an ML model of a learned potential gives glassy 84.4SiO2–8.3Y2O3–2.8Al2O3–4.4TiO2 (mol%) a density of 2.6 g/cm3.

an ML model of a learned potential predicts that glassy 49SiO2–23.8Y2O3–12.2Al2O3–15MgO (mol%) has a density of 3.6 g/cm3.

an ML model of a learned potential predicts that amorphous Ge22Si16Se41Te21 has a density of 4.1 g/cm3.

an ML model of a learned potential gives glassy Ge14Si28Sb13Se35S10 a density of 3.8 g/cm3.